Estimates, from a fitted model

For each compound: ML-estimated band gap [eV]; ML-estimated high-frequency dielectric constant; ML-estimated bulk modulus [GPa]; ML-estimated enthalpy of formation [eV/atom]; ML-estimated Vickers hardness H_V [GPa]
Li4Si2Ir2S9, 2.2 5.8 57 -0.99 3.67
Pb4Al4In2S13, 2.2 6.6 34.4 -0.91 1.62
AuP3, 0.8 14.4 75 -0.11 5.8
K0.9Cs0.1ZnP, 1.7 6.7 38.1 -0.56 2.97
Au0.6Bi0.4F3, 2.9 2.89 21.6 -1.55 1.57
cubic Cd0.6Mg0.4S (space group F-43m, #216), 3.3 4.50 60 -1.12 1.56
Cs0.96Cu0.04Lu7S11, 2.0 5.4 61 -2.23 3.98
Ga0.796In0.204As0.2Sb0.8, 0.55 14.1 58 -0.22 3.99
Ge0.56Si6.44B3, 1.1 12.5 126 -0.04 13.8
Cs2S9Sn4Zn, 2.5 5.2 24.8 -0.81 1.75
La0.05Y2.95GaS6, 2.8 5.8 74 -2.02 4.13
CsYbSrSe3, 2.3 4.70 32.8 -2.01 1.69
Ga0.34In1.66Se3, 1.9 6.6 34.6 -0.67 2.21
SnIrS3, 1.3 10.0 66 -0.54 4.05
Yb0.2Pr0.8VO4, 3.1 3.84 116 -3.15 6.3
InCeSr2S5, 2.4 5.1 55 -2.00 2.92